crystal, space group, system, theory, remark, result
Nb₂V₂C₃, C2/m, "V/Nb site exchange, charge: 0", ML-DFT (r2SCAN), -, antisite pair formation energy (nearby sites) 0.33 eV
Zr₂SnO₆, P2₁/c, -, ML-r2SCAN+rVV10, -, estimated band gap Eg 3.89 eV
NaAg₃I₂Br₂, I4̄2m, -, ML-r2SCAN+rVV10, -, effective mass of holes 1.34 mₑ
amorphous Si66Al18B10Y6 oxynitride with 18% N, -, -, ML-r2SCAN with HSE06's shift, a learned potential made the glass; this method failed a lab check, estimated Eg (Tauc) 5.69 eV
K₆V₉P₃N₂₂, C2/c, -, ML-DFT (r2SCAN), without LO-TO splitting, maximum zone-center phonon frequency (no LO-TO splitting) 1192 cm^-1
La₃InS₂, Immm, -, ML-DFT (PBEsol), -, intrinsic resistivity at 300 K 41.0 μΩ·cm
"Ni₂Ga₃ in contact with Si(111), with B segregation", -, -, ML-DFT (r2SCAN), -, areal energy density of the interface 0.91 J/m2
SrMnWO₆, P6₃22, -, ML-r2SCAN+U, -, formation energy -2.45 eV per atom